ML-r2SCAN gives Mg4Zn3P3Rh6 (space group Cmmm) an E_form of -0.6 eV atom⁻¹.
ML-r2SCAN predicts that AlBe4Cr (space group R-3m) has an E_form of -0.1 eV atom⁻¹.
ML-r2SCAN+rVV10 predicts that HfCr14Cu9As16 (space group P21/m) has an E_form of -0.3 eV atom⁻¹.
ML-PBEsol gives Ni24Al7Ti16Sb (space group R3) an E_form of -0.5 eV atom⁻¹.
ML-r2SCAN+U gives Ni2Ga3LuO10 (space group P42nm) an E_form of -1.9 eV atom⁻¹.
ML-r2SCAN predicts that RhSrO3 (space group Pmma) has an E_form of -1.8 eV atom⁻¹.
ML-r2SCAN predicts that Nb12PtSn3 (space group Pmmm) has an E_form of -0.3 eV atom⁻¹.
ML-r2SCAN gives BiTa4O12 (space group P31m) an E_form of -2.7 eV atom⁻¹.
ML-r2SCAN predicts that Nb2CrTe6 (space group P-1) has an E_form of -0.5 eV atom⁻¹.
ML-r2SCAN gives Al3CuPd (space group Cmcm) an E_form of -0.5 eV atom⁻¹.
ML-r2SCAN gives In8Sc3Ge3 (space group Immm) an E_form of -0.2 eV atom⁻¹.
ML-LDA gives V2Mn3P4 (space group C2/m) an E_form of -0.7 eV atom⁻¹.
ML-r2SCAN gives Sc2MnTi (space group Cmcm) an E_form of 0.0 eV atom⁻¹.
ML-r2SCAN predicts that HfNbSi (space group Amm2) has an E_form of -0.7 eV atom⁻¹.
ML-r2SCAN gives La2Mn5Fe2GeO6 (space group P-4m2) an E_form of -1.8 eV atom⁻¹.
ML-r2SCAN gives MoZn3O5 (space group P63/mmc) an E_form of -1.6 eV atom⁻¹.